Q: What does ML-DFT-r2SCAN give for RaSrY₄O₈ (Pmc2₁)?
A: The maximum IR mode intensity is 2367 km/mol.

Q: What does ML-r2SCAN+U and HSE06 give for ZnMn(CO₃)₂ (R3̄)?
A: The maximum IR mode intensity is 6288 km/mol.

Q: What does ML-r2SCAN+rVV10 and r2SCAN give for NaAgGa2Te4 (I-42m)?
A: The maximum IR mode intensity is 506 km/mol.

Q: What does ML-PBEsol+U give for AgZnF₄ (P2₁/c)?
A: The maximum IR mode intensity is 350 km/mol.

Task: estimate the ML-r2SCAN and HSE06 result for Tb₂Cu₂O₅ (Pna2₁).
Answer: maximum IR mode intensity 1016 km/mol

Q: What does ML-DFT-r2SCAN give for Cu₆TaNbSe₈ (F4̄3m)?
A: The maximum IR mode intensity is 222 km/mol.

Q: What does ML-DFT-r2SCAN give for Sr2Hf7O16 (R-3)?
A: The maximum IR mode intensity is 6021 km/mol.

Q: What does ML-r2SCAN+U and HSE06 give for Na₃CoS₃ (P1̄)?
A: The maximum IR mode intensity is 324 km/mol.